Surrogate-model predictions

| Formula | Symmetry | Case | Method | Remark | Result |
|---|---|---|---|---|---|
| monoclinic HfO2 | - | nearest-neighbor pair of beryllium substituting for hafnium and an Al_Hf substitution | ML-HSE06 | - | binding energy (positive if they attract) (between neutral defects) 1.5 eV |
| 4H-SiC | - | vanadium interstitial adjacent to F substituting for C | surrogate HSE06 | shallow levels aren't counted | transition level above valence band (+1/0) 1.94 eV |
| α-Al2O3 | R-3c | one Ag atom in place of a host Al atom paired with the Zn-on-Al substitution at nearest-neighbour distance | ML-HSE06 | shallow levels aren't counted | transition level above valence band (-1/-2) 1.77 eV |